These calculated values have been blurred a little, so none is exact.

Approximate HSE06 puts the trap depth Ec − Et (+2/+1) for a defect pair of substitutional Sn and substitutional Mg in cubic carbon (Fd-3m, #227) at about 5.33 eV.
For diffusion of P-site N via P vacancies in zinc-blende gallium phosphide (+1 charge state) (remark: At the lowest form or the saddle a carrier is only weakly bound, and spreads over much of the supercell), the maximum saddle-point energy of jumps in which the solute moves expected from approximate r2SCAN is 3.27 eV.
Density functional theory with approximate r2SCAN puts the binding energy of the complex (positive means attraction) for (Cd_Ga–Mn_Ga) (q = 0) formed from Cd_Ga (q = -1) + Mn_Ga (q = +1) for a defect pair of Ga-site Mn and Ga-site Cd in wurtzite gallium nitride (P63mc, #186) at 0.52 eV.
The entry for substitutional B on the Al or Ga site at the Al0.5Ga0.5As/GaAs(001) heterointerface (sheet concentration of 1.56×10¹⁴ atoms/cm²) records the approximate r2SCAN dopant energy on the Ga lattice site in the second GaAs atomic layer from the interface, relative to the primary interface site as about 0.05 eV.
With the approximate r2SCAN functional, the 3D migration energy barrier Em for C_i diffusion in rhombohedral lithium tantalate (+4 charge state) (remark: In r2SCAN a form with the displaced host atom further from the guest, or the host further rearranged, lies up to 0.2 eV below the lowest compact form) works out to about 1.65 eV.
This section concerns a defect pair of Sn-site Ga and Sn-site Ga in α-tin monoxide (P4/nmm, #129), whose trap level Et − Ev (+2/0) in approximate HSE06 is about 0.5 eV.
We report the approximate HSE06 binding energy of the complex (positive means attraction) for Fermi energy at the conduction band edge for a defect pair of N on the B site and B-site Be in hexagonal boron nitride (remark: the host may rearrange around N_B(-1)) as about -0.32 eV.
The table lists the approximate HSE06 (Ansatz, on a learned potential's structure, coarse mesh) segregation energy per defect for a Σ5(210) copper grain boundary with carbon segregated to interstitial site 3 in a 2-fold supercell as about -0.80 eV.
For N on O's site next to a vacancy of O in bixbyite In2O3 (Ia-3) (remark: the host may rearrange around N_O–v_O(+4)), the approximate HSE06 metastable trap depth Ec − Et (+5/+4) is about 1.38 eV.
System: a defect pair of an interstitial H atom and Al-site Ge in corundum (alumina); functional: approximate HSE06; metastable trap depth Ec − Et (+1/0): 3.77 eV.
The work of adhesion W_adh for rigid separation for ML α-In2Se3 (octahedral In down)/Tl(0001), according to approximate r²SCAN+rVV10, is 0.9 J/m2.
